Predictions of a model fitted to DFT.

Task: estimate the ML-HSE result for orthorhombic Ag$_{2}$S$_{5}$Se$_{2}$ (space group Ima2).
Answer: bandgap calculated with spin–orbit coupling (SOC) 1.4 eV